{"formula": "triclinic Y₁₂O₂₉", "sg": "P1̄", "xc": "ML-r2SCAN+U", "hole mass [m_e]": 4.7}
{"formula": "cubic Ra₂GeSnO₆", "sg": "Fm3̄m", "case": "(311) facet", "xc": "ML-r2SCAN meta-GGA", "ionization energy [eV]": 4.74}
{"formula": "amorphous As34Ge31Se31Te4", "xc": "ML-r2SCAN+D3", "remark": "a learned potential made the glass", "formation energy [eV/atom]": -0.02}
{"formula": "cubic Ge₂₀Si₃", "sg": "Pm3̄n", "xc": "ML-r2SCAN meta-GGA", "formation energy [eV per atom]": 0.06}